an ML model of a dielectric-dependent hybrid + spin-orbit coupling gives the β-Al0.25In0.5Ga1.25O3/β-(AlxGa1−x)2O3 (x = 0.125) heterojunction, pseudomorphic on β-In0.25Ga1.75O3(−201) (remark: this method failed a lab check) a conduction-band edge of β-Al0.25Ga1.75O3 above that of β-Al0.25In0.5Ga1.25O3 of 0.1 eV.

ML-r2SCAN with hybrid band edges predicts that an a-Lu0.8Ta0.2O1.7/Ge gate stack (remark: a learned potential made the glass; this method failed a lab check) has a ΔEc (Lu0.8Ta0.2O1.7 minus Ge) of 2.7 eV.

ML-r2SCAN gives Ca2Au (Pnma, orthorhombic) a plasma frequency ωp of 3.1 eV.

ML-r2SCAN+rVV10 predicts that the (010) surface of CsBe2Cl5 (P21/m) has a surface energy per unit area of 0.2 J m⁻².

ML-r2SCAN+rVV10 predicts that a (20-1)-oriented surface of In2Sn (C2/m, monoclinic) has a workfunction of 4.1 eV.

ML-r2SCAN+rVV10 gives antifluorite Ir2P(111) on a fcc Al(111) substrate (remark: this method failed a lab check) a work of separation of 3.8 J m⁻².

ML-r2SCAN+rVV10 predicts that CuPd(110) deposited on C54-type TiSi2(111) (remark: this method failed a lab check) has a work of separation of 3.4 J m⁻².

ML-r2SCAN+rVV10, without spin-orbit coupling, over all directions predicts that Cd3Sc2O6 (I4/mmm) has an electron band mass of 0.4 m0.

ML-r2SCAN predicts that a (110)-oriented surface of Sr2VO3N (Cmcm, orthorhombic) (from the bulk band edges) has a VBM depth below vacuum of 4.5 eV.

ML-r2SCAN+rVV10 with HSE06 band edges predicts that V_P in Zn2AlSiPSe4 (C2221, orthorhombic) (remark: further charges may be stable) has a charge-state transition level (0/−1) referenced to the VBM of 1.5 eV.

ML-r2SCAN+rVV10 gives 4H-CdBr2(0001) [4H polytype] on a bcc Nb(110) substrate (remark: this method failed a lab check) a work of separation of 1.1 J m⁻².

ML-r2SCAN+U predicts that the (10-11) surface of CuMnO3 (R-3) has a surface energy per unit area of 1.2 J m⁻².

ML-r2SCAN predicts that fluorine in silver at 800 K has an intergranular segregation free energy of -0.6 eV.

an ML model of an optimally tuned hybrid with spin-orbit coupling predicts that C17H17N3O3 (P-1, triclinic) has a predicted band gap of 4.4 eV.

ML-r2SCAN+rVV10 with HSE06 band edges gives trigonal Ta2C(01-11)/half-Heusler YNiSb(110) (remark: this method failed a lab check) an n-SBH of 0.1 eV.

ML-r2SCAN predicts that yttrium in aluminum at 550 K has an intergranular segregation free energy of -0.9 eV.

ML-r2SCAN+rVV10 with HSE06 band edges predicts that fcc Al(110)/trigonal SrZn2As2(10-11) (remark: this method failed a lab check) has an n-SBH of 0.6 eV.

ML-r2SCAN+rVV10 predicts that amorphous Ta89Ti11 oxide (remark: a learned potential made the glass) has a formation energy per atom of -3.1 eV per atom.

ML-r2SCAN gives a (11-1)-oriented surface of KMg2PTe (C2/m, monoclinic) a surface energy per unit area of 0.4 J m⁻².

ML-r2SCAN gives RbH17C17NClO11 (P42, tetragonal) an effective mass of holes of 16 m0.

ML-r2SCAN gives RhAuZn (P63/mmc, hexagonal) a plasma frequency ωp of 4.7 eV.

ML-r2SCAN gives a (21-34)-oriented surface of Ce3Hf6N8 (R-3m, rhombohedral) an E_ads(H) from r2SCAN of -1.0 eV.

ML-r2SCAN+rVV10 with HSE06 band edges gives Fm-3m Xe(100) on R-3m KDyS2(10-14) (remark: 4f levels left out) a valence-band edge of Xe above that of KDyS2 of -2.9 eV.

ML-r2SCAN+rVV10 predicts that glassy 73WO3–27TiO2 (mol%) (remark: a learned potential made the glass) has a modulus of elasticity of 45 GPa.